Estimated by a model fitted to DFT

With surrogate r²SCAN+rVV10, we obtain for hexagonal Ti(10-10) on a tetragonal Pt3Ge(211) substrate an ideal work of separation of 5.74 J/m^2.

With surrogate r²SCAN+rVV10, we obtain for tetragonal MgF2(101) on a monoclinic SrAl4O7(100) substrate an ideal work of separation of 0.84 J/m^2.